Task: estimate the ML-r2SCAN shifted to the HSE06 gap result for La4Y2Cu3P3O6 in Cmc2_1, #36.
Answer: photovoltaic efficiency limit of a 0.5 μm film from direct optical transitions 18 %

Q: What does ML-r2SCAN shifted to the HSE06 gap give for CrPbO2F in P4mm, #99?
A: The photovoltaic efficiency limit of a 0.5 μm film from direct optical transitions is 1 %.

Q: What does ML-r2SCAN shifted to the HSE06 gap give for CuAl2B4O10 in P2_1/c, #14?
A: The photovoltaic efficiency limit of a 0.5 μm film from direct optical transitions is 0 %.

Q: What does ML-r2SCAN shifted to the HSE06 gap give for Na3Ca3GaP4 in P63mc?
A: The photovoltaic efficiency limit of a 0.5 μm film from direct optical transitions is 21 %.

Q: What does ML-r2SCAN+rVV10 shifted to the HSE06 gap give for Ac2NpN2Te2 in C2/m?
A: The photovoltaic efficiency limit of a 0.5 μm film from direct optical transitions is 26 %.

Q: What does ML-r2SCAN shifted to the HSE06 gap give for Na3SbO4 in P4_122, #91?
A: The photovoltaic efficiency limit of a 0.5 μm film from direct optical transitions is 0 %.

Q: What does ML-r2SCAN shifted to the HSE06 gap give for Rb2KAuO4 in I4/mmm, #139?
A: The photovoltaic efficiency limit of a 0.5 μm film from direct optical transitions is 3 %.

Q: What does ML-r2SCAN+rVV10 shifted to the HSE06 gap give for Rb2CdO2 in C2/m?
A: The photovoltaic efficiency limit of a 0.5 μm film from direct optical transitions is 7 %.

Q: What does ML-r2SCAN+rVV10 shifted to the HSE06 gap give for Cs2TeS2 in Cmc21?
A: The photovoltaic efficiency limit of a 0.5 μm film from direct optical transitions is 19 %.

Q: What does ML-r2SCAN shifted to the HSE06 gap give for Ba3CrPu2O9 in P-3m1?
A: The photovoltaic efficiency limit of a 0.5 μm film from direct optical transitions is 20 %.

Task: estimate the ML-r2SCAN shifted to the HSE06 gap result for BaIn2As2 in P21/m.
Answer: photovoltaic efficiency limit of a 0.5 μm film from direct optical transitions 16 %

Task: estimate the ML-r2SCAN+rVV10 shifted to the HSE06 gap result for Cs4GeS4 in P42/nmc.
Answer: photovoltaic efficiency limit of a 0.5 μm film from direct optical transitions 0 %

Q: What does ML-r2SCAN shifted to the HSE06 gap + spin-orbit coupling give for BaBiSe2F in P4/nmm?
A: The photovoltaic efficiency limit of a 0.5 μm film from direct optical transitions is 20 %.

Task: estimate the ML-r2SCAN shifted to the HSE06 gap result for K8ThSe6 in R-3, #148.
Answer: photovoltaic efficiency limit of a 0.5 μm film from direct optical transitions 1 %

Task: estimate the ML-r2SCAN+rVV10 shifted to the HSE06 gap result for PdSi4O9N2 in P-1, #2.
Answer: photovoltaic efficiency limit of a 0.5 μm film from direct optical transitions 0 %

Q: What does ML-r2SCAN+U shifted to the HSE06 gap give for Mg2LaRuO6 in P2_1/m, #11?
A: The photovoltaic efficiency limit of a 0.5 μm film from direct optical transitions is 14 %.